Machine-learning estimates, not calculations

According to ML-r²SCAN+rVV10, CrB-type NiB (110)/cubic CoGa (110) has an ideal work of separation of 3.74 J/m2.

According to ML-r²SCAN+rVV10, P4/mmm FePt(100) on Fm-3m Pt(100) has an ideal work of separation of 5.17 J/m2.

At the ML-r²SCAN+rVV10 level, P6/mmm ZrB2(10-11) on P6/mmm YCu5(11-21) shows an ideal work of separation of 3.24 J/m2.

According to ML-r²SCAN+rVV10, hexagonal Hf (10-10)/cubic YSe (100) has an ideal work of separation of 1.82 J/m2.

At the ML-r²SCAN+rVV10 level, Pm-3m VTc(110) on I-42d CdSnAs2(110) (remark: this method failed a lab check: work of separation) shows an ideal work of separation of 2.7 J/m2.

At the ML-r²SCAN+rVV10 level, Al (111)/MgAl2O4 (001) (remark: this method failed a lab check: a work of adhesion's change between two substrates) shows an ideal work of separation of 0.48 J/m2.

According to ML-r²SCAN+rVV10, cubic PrB6 (111)/orthorhombic SrSn (010) has an ideal work of separation of 0.92 J/m2.

At the ML-r²SCAN+rVV10 level, Ba (110)/Sr-terminated SrMoO3 (001) (remark: this method has passed no lab check, and failed one on pairs that react) shows an ideal work of separation of 0.85 J/m2.